Pd$_8$VTi$_2$ [C2/m, No. 12] by ML-r²SCAN => interband ε$_2$ at 1 eV 41.2
PbGe$_2$Se$_4$ [P-42m, No. 111] by ML-r2SCAN+rVV10 => interband ε$_2$ at 1 eV 3.68
BiZn$_4$Mg [F-43m, No. 216] by ML-r²SCAN => interband ε$_2$ at 1 eV 89
Ti$_4$V$_3$Co$_4$Ge$_4$Pt [P-4m2, No. 115] by ML-r²SCAN => interband ε$_2$ at 1 eV 21.9
ordered Zn$_7$In$_{0.5}$Ga$_{0.5}$ [Fmm2, No. 42] by ML-r²SCAN => interband ε$_2$ at 1 eV 55.1
Ga$_2$ZnAu [P2$_1$/m, No. 11] by ML-r²SCAN => interband ε$_2$ at 1 eV 50.6
In$_5$Cu$_2$La$_5$ [F-43m, No. 216] by ML-r²SCAN => interband ε$_2$ at 1 eV 42.2
Sr2Pt3InSi4 [P-4m2] by ML-r²SCAN => interband ε$_2$ at 1 eV 23.2
CuPdYCa [Amm2, No. 38] by ML-r²SCAN => interband ε$_2$ at 1 eV 32.4
Sr2MgPt3Sn4 [Cmcm] by ML-r²SCAN => interband ε$_2$ at 1 eV 24.7
ordered Ba$_{0.5}$Sr$_{0.5}$In$_3$ [P-6m2, No. 187] by ML-r²SCAN => interband ε$_2$ at 1 eV 39.0
Bi$_2$Sc$_3$S$_2$ [C2/m, No. 12] by ML-r²SCAN => interband ε$_2$ at 1 eV 12.8
Ta$_4$W$_4$V$_3$ [C2/m, No. 12] by ML-r²SCAN => interband ε$_2$ at 1 eV 30.7
Ga$_{10}$CaSr$_3$Si$_2$Ge$_6$ [F-43m, No. 216] by ML-r²SCAN => interband ε$_2$ at 1 eV 27.5
CaIrP [P213] by ML-r²SCAN => interband ε$_2$ at 1 eV 24.2
CaCu4ZnGa2 [R-3m] by ML-r²SCAN => interband ε$_2$ at 1 eV 27.5
GaCo$_5$Ti$_4$ [P4/mmm, No. 123] by ML-r²SCAN => interband ε$_2$ at 1 eV 15.6
Y$_2$LaB$_6$ [P6/mmm, No. 191] by ML-r²SCAN => interband ε$_2$ at 1 eV 5.54
Cr$_6$Nd [Fd-3m, No. 227] by ML-r²SCAN => interband ε$_2$ at 1 eV 31.7
Sc3AuGa5 [P-62m] by ML-r²SCAN => interband ε$_2$ at 1 eV 24.7
AgCaSi$_2$ [P2$_1$/m, No. 11] by ML-r²SCAN => interband ε$_2$ at 1 eV 14.6
Zn$_4$AgMn$_3$ [P4/mmm, No. 123] by ML-r²SCAN => interband ε$_2$ at 1 eV 35.8
Ca$_2$AgSb$_5$Pd$_8$Au [P4mm, No. 99] by ML-r²SCAN => interband ε$_2$ at 1 eV 25.7
Mn$_3$Sb [Fm-3m, No. 225] by ML-r²SCAN => interband ε$_2$ at 1 eV 22.6
Au$_2$LaSr [P4/mmm, No. 123] by ML-r²SCAN => interband ε$_2$ at 1 eV 19.8
IrOsFeGe [F-43m, No. 216] by ML-r²SCAN => interband ε$_2$ at 1 eV 14.1
Ta6Ag5Mo8Pt3W8 [Cm] by ML-r²SCAN => interband ε$_2$ at 1 eV 48.2
CuLa$_4$PSb$_2$ [P2/m, No. 10] by ML-r2SCAN+rVV10 => interband ε$_2$ at 1 eV 12.2
PdPt$_2$Ni [R-3m, No. 166] by ML-r²SCAN => interband ε$_2$ at 1 eV 48.2
TbMoFe11 [Imm2] by ML-r²SCAN => interband ε$_2$ at 1 eV 45.7
Bi$_2$RuZr$_6$ [P-62m, No. 189] by ML-r²SCAN => interband ε$_2$ at 1 eV 33.6
Mg5Rh6Bi [Immm] by ML-r²SCAN => interband ε$_2$ at 1 eV 22.6